Learned estimates of DFT results for possibly hypothetical materials (not calculations):

compound  symmetry  theory  result
Sn4OS3  Pmn21  ML-HSE06  ε$_∞$ 9.4
Ca$_2$OSe  Cmcm, No. 63  ML-r2SCAN  ε$_{elec}$ from r2SCAN 4.44
Sr$_2$ZnMoS$_8$O$_7$  C2/c, No. 15  ML-HSE06  ε$_∞$ 3.78
SrAg2TiS4  I-42m  ML-HSE06  ε$_∞$ 6.31
Zn$_2$(O$_2$)F$_4$  C2/m, No. 12  ML-HSE06  ε$_∞$ 2.00
HfAs$_4$Pt$_2$SO$_{19}$  P1, No. 1  ML-HSE06  ε$_∞$ 3.48
La$_4$YHo$_3$B$_8$O$_{24}$  Imma, No. 74  ML-HSE06  ε$_∞$ 3.35
C$_{14}$H$_8$Br$_2$  C2/c, No. 15  ML-HSE06  ε$_∞$ 3.32
Na$_4$CaSi$_2$Te$_6$  C2, No. 5  ML-r2SCAN  ε$_{elec}$ from r2SCAN 5.56
Rb$_{10}$Sr$_3$Ca$_2$O$_{10}$  I4$_1$/a, No. 88  ML-HSE06  ε$_∞$ 2.88
Ga$_2$Ge$_2$O$_7$  Fd$\bar{3}$m, No. 227  ML-HSE06  ε$_∞$ 3.94
Na3Li3Sb2Au2Br18  Pmn21  ML-HSE06  ε$_∞$ 3.76
Ag$_2$CoGeO$_4$  Pc, No. 7  ML-HSE06  ε$_∞$ 4.12
NaMg$_2$Ga$_3$H$_{14}$  P2$_1$/c, No. 14  ML-r2SCAN  ε$_∞$ 3.03
Mg$_2$HgSe$_3$  Imm2, No. 44  ML-r2SCAN  ε$_∞$ 5.64
LiMoO$_2$(AsO$_4$)  P2$_1$/c, No. 14  ML-HSE06  ε$_∞$ 3.48
Fr3LaAs2  P-3m1  ML-r2SCAN  ε$_∞$ 7.46
LuGaVF$_6$  P312, No. 149  ML-r2SCAN+U and HSE06  ε$_∞$ 2.40
Ca$_7$Ir(BO$_3$)$_6$  R$\bar{3}$, No. 148  ML-r2SCAN and HSE06  ε$_∞$ 3.09
Sr$_2$MgBiAs  Cmc2$_1$, No. 36  ML-HSE06  ε$_∞$ 8.6
CdMnGa4S8  #149  ML-r2SCAN  ε$_{elec}$ from r2SCAN 5.57
MgZr$_3$O$_4$N$_2$  P1, No. 1  ML-HSE06  ε$_∞$ 5.02
ZrSnS3  Pnma  ML-r2SCAN and r2SCAN+rVV10  ε$_∞$ 8.6
LiZr2(PO4)3  R-3c  ML-r2SCAN  ε$_∞$ 2.90